# A fitted model's guesses

- Sr$_{2}$MgCr$_{2}$O$_{8}$·2H$_{2}$O (No. 2): ML-r²SCAN+U effective mass (holes) 8.9 mₑ
- amorphous (ZnO)$_{0.519}$(MgO)$_{0.309}$(La$_{2}$O$_{3}$)$_{0.105}$(ZrO$_{2}$)$_{0.066}$: ML-r²SCAN+rVV10 (remark: a learned potential made the glass) density (d) 5.15 g/cm³
- InSbSiSe$_{5}$ (No. 156): ML-r²SCAN+rVV10 predicted E$_{gap}$ 0.55 eV
- Ba$_{4}$Sc$_{3}$YO$_{8}$ (No. 166): ML-r²SCAN+rVV10 predicted E$_{gap}$ 0.00 eV
- β-Al0.75Ga1.25O3/β-AlIn0.5Ga0.5O3 on β-Al0.25Ga1.75O3(001): an ML model of a dielectric-dependent hybrid+SOC (remark: this method failed a lab check) conduction-band edge of β-AlIn$_{0.5}$Ga$_{0.5}$O$_{3}$ above that of β-Al$_{0.75}$Ga$_{1.25}$O$_{3}$ -0.53 eV
- Mn$_{8}$V$_{2}$Fe$_{13}$W (No. 66): ML-r2SCAN predicted E$_{gap}$ 0.00 eV
- Fm$\bar{3}$m Cs$_{2}$SnCl$_{6}$(111) with a Fd$\bar{3}$m MgAl$_{2}$O$_{4}$(100) overlayer: ML-r²SCAN+rVV10 (remark: this method failed a lab check) work per unit area to separate the interface into two free surfaces 0.63 J m-2
- Al0.9375Ga0.0625As/In0.375Al0.125Ga0.5P on GaAs(001): ML-HSE06+SOC (remark: this method failed a lab check) valence-band edge of Al$_{0.9375}$Ga$_{0.0625}$As above that of In$_{0.375}$Al$_{0.125}$Ga$_{0.5}$P -0.01 eV